Rough figures, taken from calculations and perturbed at random

approximate HSE06 run on 4H-SiC, nearest-neighbour pair of Be at a site normally held by Si and the Ge_Si substitutional defect finished: transition level below conduction band (0/-1) = 2.55 eV